Estimates, from a fitted model

# ML-estimated elastic constant C33 [GPa]; ML-estimated thermal conductivity [W/(m K)]; ML-estimated linear thermal expansion coefficient [10⁻⁶ K⁻¹]
CsErF4 78 1.70 19.6
TeS 78 1.91 27.9
HoP2Pt2 271 17.0 11.8
Cd2V3 167 21.8 11.2
P63/mmc PdZn2 192 82 16.7
Cl3IK2Ni 30.4 0.87 35.0
ISi2 50 6.0 14.7
AsF16Fe3Zn 74 2.27 17.5
BrGe2 36.8 2.50 20.5
Al4DyNiSn2 149 24.4 11.7
BO6Sr4Te2V 83 1.41 14.1
Sn0.95In0.05 80 28.5 19.7
As3O19P4Tl9 61 0.99 22.0
P-3m1 K3AgMo2O8 57 1.14 27.3
LaNaO4Ti 157 1.95 12.4
Mg0.035Zr0.035Al0.651In0.279N 301 11.2 4.5
MoO5W 234 5.3 2.8
P63/mmc Mg0.9Sb0.1 63 36.0 24.2
LuCo2B2C 327 24.0 7.7
Cl5CrZn 41.9 1.35 21.1
Gd0.85Y0.15Nb2Pd2 195 17.7 10.4
Zr0.84Ce0.16O2 268 4.08 7.4
Co2Ge2Hf 298 24.9 10.4
H2O2Sr 35.5 8.1 14.1
P63mc SnC 274 145 4.1
Hf0.0105Zr0.0245Al0.93Zn0.035N 340 16.2 4.1
I4/mmm HgH 35.2 9.9 35.7
Ni5Si 328 26.7 12.2
GeMo5Nb2 418 28.3 7.1
Al2Re 382 30.6 8.7
P63/mmc Lu0.8O0.2 131 10.3 12.1
Mg0.95Mn0.05H2O2 49.8 12.1 14.8